A machine-learned model estimated all of the following values to approximate the stated functional; they are not calculations or measurements. Some random noise has been added.

Evaluating the best-site segregation energy for one B atom in place of a host Si atom at the interface of V2B3 on Si(001) (remark: an idealized interface) with estimated r2SCAN gives about -1.2 eV.
Based on estimated r2SCAN, the interface segregation energy (referenced to the dopant inside the semiconductor, negative if the best interface site attracts it) for ScB2 on Si(001) with a single Mn interstitial at the interface (remark: an idealized interface) is estimated at -2.00 eV.
Modelling Be occupying one Si site with Be substituting for Si as its nearest neighbour in SiGe (F-43m) with estimated HSE06, one finds that the neutral complex binding energy is about 0.3 eV.
Going by estimated r2SCAN, the work of separation after relaxation for MgB-ended MgB2(10-14) (aluminium diboride structure) coated with Bi(0001), with Mg at 5.8 atoms per nm² at the boundary (remark: not checked against measurements) should be 0.9 J/m².
Here the interstitial trapping energy for one Pd atom in an interstitial position trapped by the vacancy-dopant cluster Zn4V in silicon (remark: all defects neutral) is given by estimated HSE06 as 2.3 eV.
With exchange and correlation described by estimated HSE06, the defect-pair binding energy (all species neutral, positive for attraction) for rutile TiO2 containing the Be_Ti substitutional defect and one Au atom in an interstitial position as nearest neighbours is 2.7 eV.
Next is one Sb atom in place of a host Si atom and interstitial Fe in adjacent positions in the silicon lattice, where estimated HSE06 puts the binding energy (neutral pair relative to its separate neutral parts, positive if bound) at 0.2 eV.
The estimated r2SCAN+rVV10 data give the relaxed work of adhesion for Pt(001) in contact with X1 oxyorthosilicate-type La2SiO5(100) across an interface containing 0.54 ML of O (remark: this method failed a lab check: a work of adhesion's change between two substrates) as 1.1 J/m2.
Modelling CoSi2(110) (fluorite structure) coated with In(101), with 6.0 atoms/nm² of N at the boundary (remark: not checked against measurements) with estimated r2SCAN, one finds that the work of separation after relaxation is 1.0 J/m².
Estimated HSE06 predicts the neutral binding energy (referenced to the two isolated neutral defects, positive if pairing is favoured) for the Ni-on-Si substitution as a nearest neighbour of Se substituting for Si in SiGe (F-43m) to be 1.2 eV.
The relaxed film-substrate work of separation obtained with estimated r2SCAN+rVV10 for Cu3Au(111) bonded to rutile-type TiO2(110) with 0.56 ML of Zr in between (remark: this method failed a lab check: a work of adhesion's change between two substrates) is about 3.5 J/m2.
With estimated r2SCAN, the work of adhesion (energy per area to part the interface into relaxed surfaces, leaving the impurity where the energy is lower) for the Rh(111)/Ta-ended tungsten carbide-type TaN(0001) boundary decorated with H at an areal density of 3.8 nm^-2 (remark: not checked against measurements) is about 5.2 J/m2.
Evaluating the binding energy for the Na_i defect and a single Co interstitial side by side in Y2O3 (remark: all defects neutral) with estimated HSE06 gives 1.2 eV.
If estimated HSE06 is used for a single Sr atom replacing Ga and vanadium at an interstitial site side by side in InGaAs2, the resulting neutral-pair binding energy is 1.81 eV.
Checked the estimated HSE06 neutral binding energy (referenced to the two isolated neutral defects, positive if pairing is favoured) for Mg on a host lattice site and an interstitial Ru atom in adjacent positions in the silicon lattice and got about 2.32 eV.
